Q: What does ML-r2SCAN give for amorphous SiLaYOx (Si:La:Y = 47:42:11) (remark: a learned potential made the glass)?
A: The predicted electronic band gap taking tail states into account is 4.54 eV.

Task: estimate the ML-HSE06 result for amorphous Mg-Si-Ta-O-N (cation ratio Mg:Si:Ta = 49:35:16, N/(N+O) = 0.33) (remark: a learned potential made the glass).
Answer: predicted electronic band gap taking tail states into account 3.94 eV

Task: estimate the ML-r2SCAN result for amorphous aluminum yttrium gallium oxide (Al0.42Y0.37Ga0.21O1.5) (remark: a learned potential made the glass).
Answer: predicted electronic band gap taking tail states into account 3.98 eV

Q: What does ML-r2SCAN give for amorphous La48Si32Ta20 oxynitride with 23% N (remark: a learned potential made the glass)?
A: The predicted electronic band gap taking tail states into account is 3.20 eV.

Q: What does ML-HSE06 give for amorphous Si72Au28 oxynitride with 9% N (remark: a learned potential made the glass)?
A: The predicted electronic band gap taking tail states into account is 3.72 eV.

Task: estimate the ML-HSE06 result for amorphous Si29Ga16S37Te18 (remark: a learned potential made the glass).
Answer: predicted Eg excluding tail states 2.32 eV

Q: What does ML-r2SCAN give for amorphous Mg45Se43Sc12 oxynitride with 8% N (remark: a learned potential made the glass)?
A: The predicted electronic band gap taking tail states into account is 3.20 eV.

Task: estimate the ML-HSE06 result for amorphous SiLaMgOx (Si:La:Mg = 68:29:3) (remark: a learned potential made the glass).
Answer: predicted electronic band gap taking tail states into account 5.79 eV